Predictions of a model fitted to DFT for possibly hypothetical materials (not simulated directly).

[ML-r2SCAN+rVV10] Hf₃Si₂(100) on a ZnAl₂S₄(100) substrate (remark: this method failed a lab check): interface separation energy = 2.41 J/m^2
[ML-r2SCAN+rVV10 with HSE06 band edges] Au(100) deposited on SrV₂O₆(100) (remark: this method failed a lab check): electron Schottky barrier = 0.42 eV
[ML-r2SCAN+rVV10] amorphous Zr76La24 oxynitride with 15% N (remark: a learned potential made the glass): density = 5.69 g/cm³
[ML-r2SCAN meta-GGA] amorphous 44.2ZnO·16.2In₂O₃·13.6Al₂O₃·26WO₃ (remark: a learned potential made the glass): total dielectric constant (electronic + ionic) = 13.3